# A fitted model's guesses for known or invented materials (not first-principles results)

ML-r²SCAN run on ScRhCu2 (space group #59) finished: electrical resistivity at 300 K = 16.6 μΩ cm
ML-HSE06 + spin-orbit coupling run on Al0.4375Ga0.5625As–Zn0.375Cd0.25Mg0.375S heterointerface on Si0.65625Ge0.34375(001) (remark: this method failed a lab check) finished: Ec(Zn0.375Cd0.25Mg0.375S) - Ec(Al0.4375Ga0.5625As) = -0.34 eV
an ML model of a learned potential run on amorphous Al53Y38Si9 oxide finished: ρ_mass = 3.84 g/cm³
an ML model of the study of a defect (r2SCAN+rVV10, against HSE06's band edges) run on ZnSc2Se4 (space group #227), interstitial H atom (H_i) (remark: further charges may be stable) finished: energy of formation of the defect with the Fermi energy at the gap centre, in the growth limit that favours it = 1.36 eV